Machine-learning estimates for known or invented materials:

[ML-HSE] Sr3Ga3Ge2SbO14 in P321: estimated band gap = 4.94 eV
[ML-HSE] Bi1 F2 H1 in P21/m, #11: estimated band gap = 4.21 eV